Machine-learning estimates

| Crystal | Symmetry | Case | Functional | Result |
|---|---|---|---|---|
| ScPd3 intermetallic | I4/mmm | Pd_i migration, path: the easiest | ML-r²SCAN on a learned potential's paths | activation barrier for hopping 0.3 eV |
| W3S4 (tungsten sulfide) | R-3 | (10-11) surface plane | ML-RPBE | OH adsorption energy (RPBE) -0.1 eV |